However they are worded, all statements below give machine-learned estimates of the named method's results, not calculations or measurements. Some random noise has been added.

The table lists the surrogate HSE06 binding energy for neutral defects (positive if bound) for the complex formed by an Ag substitutional on Be and a Sr substitutional on Be in bromellite (BeO) as 0.17 eV.
For the Mn_{i}-Sc_{i} associate in 2H-AlN, surrogate HSE06 gives the E_bind (neutral pair from neutral constituents, > 0 is attractive) as 1.35 eV.
Surrogate HSE06 | a complex of an O-site vacancy and Pd in an interstitial position in α-quartz GeO₂ | association energy (energy cost of separating the pair) for neutral pair from neutral constituents | 3.9 eV
For an iron interstitial defect next to silicon on the oxygen site in ZnO, the surrogate HSE06 binding energy Eb (neutral defects, positive means attraction) is about 2.8 eV.
The E_b for neutral pair from neutral constituents (positive = bound) that surrogate HSE06 assigns to interstitial Cu neighboring interstitial vanadium in cubic calcium difluoride is -0.6 eV.
The E_b (positive = bound) for neutral pair from neutral constituents for a F-for-O substitution paired with a H interstitial (F_O–H_i) in antiferrodistortive TiSrO3, according to surrogate HSE06, is 0.53 eV.
We consider a bismuth-on-oxygen substitution adjacent to a palladium interstitial defect in alpha-Al2O3 (R-3c, rhombohedral), for which the surrogate HSE06 E_bind for neutral defects (energy released on pairing) is 6.0 eV.
This section concerns P on O's site next to interstitial Ru in ZrSiO4 (I41/amd), whose complex binding energy for neutral pair from neutral constituents (positive = bound) in surrogate HSE06 is about 4.55 eV.
The binding energy of the complex (isolated defects minus complex) for neutral pair from neutral constituents obtained with surrogate HSE06 for an Al interstitial complexed with a Mo interstitial in anatase titanium dioxide is about -0.1 eV.
For a nearest-neighbor Va<sub>Cd</sub>–Cu<sub>i</sub> pair in CdTe, the association energy for neutral defects (energy cost of separating the pair) expected from surrogate HSE06 is 2.5 eV.
Result for a vacancy of Se next to interstitial F in 2H-WSe2 (P63/mmc), surrogate HSE06 level, pairing energy (energy released on pairing) for neutral pair from neutral constituents: 3.3 eV.
The surrogate HSE06 number for the complex binding energy (neutral defects, > 0 is attractive) of the v_Si-Bi_Si complex in sinoite (disilicon dinitride oxide) is 7.1 eV.
